These calculated values have been blurred a little, so none is exact

approximate HSE06 predicts that Be on Al's site next to Zr on Al's site in wurtzite AlN (space group P63mc) has a transition level above valence band (+1/0) of 0.44 eV.
approximate HSE06 predicts that a defect pair of a vacancy on the Sc sublattice and an Al dopant on a Sc site in bixbyite Sc2O3 (remark: the host may rearrange around Al_Sc–v_Sc(+2); the host may rearrange around Al_Sc–v_Sc(+1)) has a transition level above valence band (+2/+1) of 0.53 eV.
approximate HSE06 predicts that Ba on Hf's site next to interstitial F in monoclinic HfO2 (space group P21/c) (remark: Ba_Hf–F_i can rearrange into a lower defect) has a transition level above valence band (-1/-3) of 1.79 eV.
approximate HSE06 gives a defect pair of a Ti dopant on an Al site and a Mg dopant on an Al site in sapphire (Al2O3) a transition level above valence band (0/-1) of 4.22 eV.